These calculated values have been blurred a little, so none is exact

A fluorine–fluorine defect pair (FO–FO) in sinoite (Si₂N₂O) was studied in approximate HSE06, where its (0/2-) charge transition level below the CBM equals 2.11 eV.
Within approximate HSE06, a sodium–zinc defect pair (Naᵢ–Zn_Si) in Si is found to have a (0/-) charge transition level below the CBM of 1.17 eV.